Neural-network predictions for real and hypothetical materials.

crystalline AgIr/a-ZrO2, with 2 interfacial O atoms per nm² by ML-r²SCAN (remark: a learned potential made the glass; this method failed a lab check) => effective work function 5.04 eV
largely disordered Lu/a-ZrO2 by ML-r²SCAN (remark: a learned potential made the glass; this method failed a lab check) => effective work function 3.54 eV
largely disordered MoTl on amorphous HfO2 with 2 O/nm² between them by ML-r²SCAN (remark: a learned potential made the glass; this method failed a lab check) => effective work function 4.37 eV
crystalline WN on amorphous ZrO2 with 4.5 O/nm² between them by ML-r²SCAN (remark: a learned potential made the glass; this method failed a lab check) => effective work function 4.56 eV
Ta3Hf/a-HfSiO4 by ML-r²SCAN (remark: a learned potential made the glass; this method failed a lab check) => effective work function 4.02 eV
crystalline Ru3Rh on amorphous Al2O3 by ML-r²SCAN (remark: a learned potential made the glass; this method failed a lab check) => effective work function 4.90 eV
Pb3Bi/a-ZrO2 by ML-r²SCAN (remark: a learned potential made the glass; this method failed a lab check) => effective work function 4.17 eV
AlMg/a-ZrO2, with 4.5 interfacial O atoms per nm² by ML-r²SCAN (remark: a learned potential made the glass; this method failed a lab check) => effective work function 3.46 eV
Mo3W on amorphous HfO2 by ML-r²SCAN (remark: a learned potential made the glass; this method failed a lab check) => effective work function 3.83 eV
Ni3Pt/a-SiO2 by ML-r²SCAN (remark: a learned potential made the glass; this method failed a lab check) => effective work function 4.51 eV
crystalline NTc/a-Al2O3, with 2 interfacial O atoms per nm² by ML-r²SCAN (remark: a learned potential made the glass; this method failed a lab check) => effective work function 4.74 eV
Tc3Si/a-ZrO2 by ML-r²SCAN (remark: a learned potential made the glass; this method failed a lab check) => effective work function 4.25 eV